formula	space group	theory	remark	result
triclinic Rb2ZnMgCl6 (rubidium zinc magnesium chloride)	P1	ML-r2SCAN+rVV10	-	mean electron effective mass 0.47 electron masses
hexagonal Ti6V2InC3 (titanium vanadium indium carbide)	P63/mmc	ML-DFT-r2SCAN	-	plasma frequency 2.26 eV
ZnSe/AlInAs (Al content 25%) heterojunction (substrate: InAs(001))	-	ML-HSE06+SOC	this method failed a lab check	electron barrier from the first layer into the second -0.33 eV
Zr2TiPt4Sb4	I-42m	ML-DFT-r2SCAN	-	electronic permittivity 16.7